Within ML-r²SCAN, tetragonal RhZr4Si (I422) is found to have a first (lowest) plasmon energy of 17.2 eV.
tetragonal GaRuAlCo (P4mm) was studied in ML-r²SCAN, where its first (lowest) plasmon energy equals 20.8 eV.
tetragonal HfAsAg2Ge4 (P4mm) was studied in ML-r²SCAN, where its first (lowest) plasmon energy equals 16.3 eV.
Within ML-r²SCAN, P4Ga2CN (P-3m1) is found to have a first (lowest) plasmon energy of 15.6 eV.
monoclinic Ta6AlC3S6 (C2/m) was studied in ML-r²SCAN, where its first (lowest) plasmon energy equals 22.6 eV.
tetragonal Ba2Te4SnSb3 (P4mm) was studied in ML-r2SCAN+rVV10, where its first (lowest) plasmon energy equals 12.5 eV.
Within ML-r²SCAN, rhombohedral Cu2Zn15Y7Sr (R3m) is found to have a first (lowest) plasmon energy of 12.9 eV.
Within ML-r²SCAN, rhombohedral Cu7La3B2 (R-3m) is found to have a first (lowest) plasmon energy of 12.5 eV.
monoclinic PtPdBa2 (P21/m) was studied in ML-r²SCAN, where its first (lowest) plasmon energy equals 7.4 eV.
Within ML-r²SCAN, YAu4 (Imma) is found to have a first (lowest) plasmon energy of 11.0 eV.
Within ML-r²SCAN, Ag2Zn6Ga3 (P-1) is found to have a first (lowest) plasmon energy of 12.1 eV.
Within ML-r²SCAN, La2PtGe3 (Pm-3m) is found to have a first (lowest) plasmon energy of 13.7 eV.
trigonal In5AuBa (P31m) was studied in ML-r²SCAN, where its first (lowest) plasmon energy equals 10.6 eV.
Within ML-r²SCAN, rhombohedral PtNi2Ge4 (R-3m) is found to have a first (lowest) plasmon energy of 18.3 eV.
orthorhombic Zr2Au3 (Fdd2) was studied in ML-r²SCAN, where its first (lowest) plasmon energy equals 12.6 eV.
Within ML-r2SCAN+rVV10, rhombohedral GaIn2P (R3m) is found to have a first (lowest) plasmon energy of 13.1 eV.
tetragonal ZrV2Ta (I-4m2) was studied in ML-r²SCAN, where its first (lowest) plasmon energy equals 14.5 eV.
Within ML-r²SCAN, HfTiOs2 (Fm-3m) is found to have a first (lowest) plasmon energy of 13.9 eV.
Within ML-r2SCAN+rVV10, tetragonal BiPd4Ba2Sb3 (P-4m2) is found to have a first (lowest) plasmon energy of 11.8 eV.
Within ML-r²SCAN, tetragonal ordered LiIn0.8Al0.2 (P4/mmm) is found to have a first (lowest) plasmon energy of 11.7 eV.
cubic Ru2Zr4O (Fd-3m) was studied in ML-r²SCAN, where its first (lowest) plasmon energy equals 13.0 eV.
tetragonal Pd3CaAs (I4mm) was studied in ML-r²SCAN, where its first (lowest) plasmon energy equals 11.3 eV.
Within ML-r²SCAN, orthorhombic Ag6InY5 (Cmmm) is found to have a first (lowest) plasmon energy of 11.4 eV.
monoclinic Ga4Ag2Ba3 (C2/m) was studied in ML-r²SCAN, where its first (lowest) plasmon energy equals 9.7 eV.